{"compound": "Tl6HgF8", "space_group": "P-31m", "method": "ML-r2SCAN", "transverse sound velocity [km/s]": 1.042}
{"compound": "Ti₂PtRhIr₂Ga₂", "space_group": "#115", "method": "ML-r2SCAN", "product of resistivity and electron mean free path along the most favourable axis [×10⁻¹⁶ Ω m²]": 9.0}
{"compound": "ordered Ge₀.₁₈₇₅Si₀.₈₁₂₅", "space_group": "#1", "system": "As_Ge", "method": "ML-HSE06", "remark": "further charges may be stable", "(0/+) CTL below the CBM [eV]": 0.02}
{"compound": "MgTaAlRuO7", "space_group": "P-1", "method": "ML-r2SCAN", "ΔE to next VB (same spin) [eV]": 0.088}
{"compound": "Zr₂Cu₅", "space_group": "#164", "method": "ML-r2SCAN", "elastic tensor component C11 [GPa]": 211}
{"compound": "Mo₆GeAs", "space_group": "#200", "method": "ML-r2SCAN", "mass per unit volume [g/cm3]": 10.0}
{"compound": "SiO₂ (111) (α-cristobalite structure) with a Cu₃Au (111) overlayer", "method": "ML-r2SCAN+rVV10", "metal–substrate distance [Å]": 1.98}
{"compound": "Na₃TaSe₃S", "space_group": "#160", "method": "ML-r2SCAN+rVV10 and r2SCAN", "maximum longitudinal piezoelectric strain coefficient [pC/N]": 9.0}
{"compound": "CaGe2", "space_group": "P63mc", "method": "ML-r2SCAN", "reflectance at a wavelength of 633 nm [%]": 44.9}
{"compound": "CuIn₂PS₂", "space_group": "#119", "system": "Fe_Cu", "method": "ML-HSE06", "remark": "further charges may be stable", "(0/+) CTL below the CBM [eV]": 0.00}
{"compound": "kojonenite (Pd₇SnTe₂)", "method": "ML-r2SCAN", "ρ0 × λ [×10⁻¹⁶ Ω m²]": 15.2}
{"compound": "Y₃PtPdAuGe₃", "space_group": "#174", "method": "ML-r2SCAN", "imaginary dielectric function ε2 (interband only) at 1 eV": 23.5}